Approximate values: calculated results with some random noise added.

The approximate r²SCAN functional places the segregation energy from bulk Si for the GaP/Si(001) heterojunction with Te replacing an interfacial Si atom (impurity sheet density 0.84×10¹⁴ cm⁻²) at about 0.0 eV.
If approximate r²SCAN is used for P_As at the Al0.5Ga0.5As/GaAs(001) interface (impurity sheet density 0.78×10¹⁴ cm⁻²), the resulting E_seg (relative to bulk Al0.5Ga0.5As) is about 0.03 eV.
Approximate r²SCAN predicts the segregation energy from bulk Si for substitutional Sb on Ge or Si sites at the Ge/Si(001) interface (impurity sheet density 1.69×10¹⁴ cm⁻²) to be 0.07 eV.
With exchange and correlation described by approximate HSE06, the segregation energy from bulk Si for the H interstitial at the interface between Ge and the Si(110) substrate (impurity sheet density 1.59×10¹⁴ cm⁻²) is about 0.03 eV.
